Task: estimate the ML-DFT (r2SCAN) result for Se3HfCo4 (#123).
Answer: plasma energy 2.26 eV

Task: estimate the ML-DFT (r2SCAN) result for the (10-10) Mg3GeO5 surface (#186).
Answer: VBM depth below vacuum 5.67 eV

Q: What does ML-r2SCAN, quasi-harmonic to first order give for Fe4Pd15Ag (#123)?
A: The mean linear thermal expansion coefficient at 300 K from r2SCAN is 12.7 ×10⁻⁶ K⁻¹.

Q: What does ML-DFT (r2SCAN) give for K2Rb4Lu3Ag3Cl18 (P4mm)?
A: The modulus of rigidity is 8.2 GPa.

Q: What does ML-RPBE give for the (010) Sr2Ag4Zn3 surface (#64)?
A: The RPBE adsorption energy of H is -0.11 eV.

Q: What does ML-DFT (r2SCAN) give for Zn5NbRu6 (#71)?
A: The plasma energy is 4.33 eV.

Task: estimate the ML-DFT (r2SCAN) result for a (010)-oriented surface of AgFeO(SeO3) (#29).
Answer: E_surf 0.42 J/m²

Q: What does ML-r2SCAN+rVV10 give for Na(110) bonded to zircon-structured ZrSiO4(100) (remark: this method failed a lab check)?
A: The work of interfacial separation per unit area is 0.70 J/m².

Task: estimate the ML-hybrid DFT (HSE06) result for Cs2Cu(SO3)2 (#12).
Answer: estimated bandgap energy 3.22 eV

Task: estimate the ML-RPBE result for the (001) Pt4Ag3Ni surface (#12).
Answer: ΔE_OH* (RPBE) 0.84 eV

Q: What does ML-r2SCAN+rVV10 give for the (311) BiTeBr surface (#216)?
A: The E_surf is 0.28 J/m².

Task: estimate the ML-r2SCAN+rVV10 result for the (001) CaInCuSe3 surface (#11) (from the bulk band edges).
Answer: VBM depth below vacuum 5.14 eV

Task: estimate the ML-DFT (r2SCAN) result for Tl dissolved in Ru at 500 K.
Answer: segregation free energy at grain boundaries (ΔF_seg) -0.98 eV

Q: What does ML-hybrid DFT (HSE06) give for Cs2RbLaBr6 (#14)?
A: The estimated bandgap energy is 5.86 eV.

Q: What does ML-r2SCAN+rVV10 give for SrGa4(112) (I4/mmm) grown on Rh2P(100) (Fm-3m) (remark: this method failed a lab check)?
A: The interface separation energy is 3.61 J/m².

Task: estimate the ML-r2SCAN+rVV10 with HSE06 band edges result for Ta(110) on Ta3N5(110) (pseudobrookite structure).
Answer: n-SBH 0.28 eV

Task: estimate the ML-DFT (r2SCAN) result for Pb4TiMg2TeO13 (#4) (temperature: 300).
Answer: average lattice thermal conductivity κL at 300 K without isotope scattering (Boltzmann transport equation, r2SCAN) 1.15 W/m·K

Task: estimate the ML-r2SCAN+rVV10 result for the (001) Tl3Bi2ScTe6 surface (#12) (from the bulk band edges).
Answer: VBM depth below vacuum 3.95 eV

Task: estimate the ML-DFT (r2SCAN) result for an amorphous SiO2–HfO2 dielectric stack incorporating a layer of Rb–Li–O with cation fractions of 75% Rb and 25% Li (remark: a learned potential made the glass; this method failed a lab check; the HfO2 is largely crystalline).
Answer: Vth change -1.983 V

Task: estimate the ML-DFT (r2SCAN) result for a crystalline ZrC electrode on a-ZrO2 (remark: a learned potential made the glass).
Answer: unrelaxed work of separation 2.08 J/m²

Q: What does ML-DFT (r2SCAN) give for a-In0.47Zn0.21Al0.2Sn0.12O1.455 (remark: a learned potential made the glass)?
A: The zero-frequency dielectric constant is 14.1.

Q: What does ML-r2SCAN+rVV10 give for InSbO3 (#4)?
A: The estimated bandgap energy is 2.59 eV.

Q: What does ML-DFT (r2SCAN) give for Sr2CoTaO6 (#10)?
A: The electron effective mass m* is 1.16 m_0.

Q: What does ML-HSE06 on a learned potential's paths give for diffusion of interstitial Cu in stannite Cu2CdGeS4 (ion charge: 1, path: the easiest)?
A: The migration energy is 0.24 eV.

Q: What does ML-DFT (r2SCAN) give for the (10-13) Ir2Ga2Si surface (#164)?
A: The E_surf is 1.35 J/m².

Q: What does ML-r2SCAN+rVV10 give for the (10-14) Ta2BSe2 surface (#166)?
A: The work function Φ is 5.00 eV.

Q: What does ML-r2SCAN+rVV10 give for anti-Th3P4-type Nd4Bi3?
A: The plasma energy is 1.82 eV.

Task: estimate the ML-DFT (r2SCAN) result for Pr2CaGeO6 (#148).
Answer: average lattice thermal conductivity κL at 300 K without isotope scattering (Boltzmann transport equation, r2SCAN) 1.88 W/m·K

Q: What does ML-r2SCAN+rVV10 give for CaCdIn3Bi3 (#129)?
A: The estimated bandgap energy is 0.00 eV.

Q: What does ML-r2SCAN with HSE06 band edges give for α-Ga2O3(0001) covered by NiZn (remark: this method failed a lab check)?
A: The n-SBH is 1.02 eV.

Q: What does ML-hybrid DFT (HSE06) give for C13H8CuN4O6 (P-1)?
A: The estimated bandgap energy is 3.63 eV.

Q: What does ML-DFT (r2SCAN) give for La12AgAl3 (P4/mmm)?
A: The plasma energy is 3.04 eV.